Wherever a method is named below, the value is a machine-learned estimate of what it would give, not a calculation or measurement. Some random noise has been added.

The ML-predicted HSE06 interstitial-to-cluster binding energy for a monovacancy with three Bi substituted in its first shell in Ge after capturing the Cl interstitial (remark: all defects neutral) is 1.9 eV.
In the case of the C interstitial directly beside substitutional Be on the Si site in SiGe (F-43m), the neutral-state binding energy from ML-predicted HSE06 is about 2.0 eV.
Result for Sb on the Si sublattice adjacent to an interstitial Fe atom in silicon, ML-predicted HSE06 level, defect binding energy (pair and separate parts all uncharged, positive means bound): 0.2 eV.
For the total cluster binding energy of a vacant site bordered by one Al and three Ga in substitutional positions in Ge (remark: all defects neutral), ML-predicted HSE06 yields 2.42 eV.
ML-predicted HSE06 puts the pairing energy (isolated neutral defects minus neutral pair, positive if bound) for the 1NN complex of an extra Cu atom between lattice sites with Zr on a host lattice site in germanium at 2.4 eV.
ML-predicted HSE06 | the dopant-decorated vacancy B2NV in germanium | total association energy (energy released when the vacancy and all dopants come together, all species neutral) | about 1.8 eV
The ML-predicted HSE06 result for the pair binding energy of a defect pair in Ge (Fd-3m) with a single H atom replacing Ge next to one Cr atom in place of a host Ge atom (remark: all defects neutral) is about 1.46 eV.
For a system consisting of germanium containing one Nb atom in place of a host Ge atom and substitutional Te on the Ge site as nearest neighbours (remark: all defects neutral), the ML-predicted HSE06 pairwise binding energy is about 1.2 eV.
For the Zn3GeV cluster in Si, the overall cluster binding energy (all species neutral, positive when more stable than the fully separated parts) expected from ML-predicted HSE06 is 6.01 eV.
In this work, the pair binding energy (neutral charge states, negative if unbound) for the 1NN complex of the Ta_Ge substitutional defect with substitutional Li in germanium at the ML-predicted HSE06 level is about 2.48 eV.
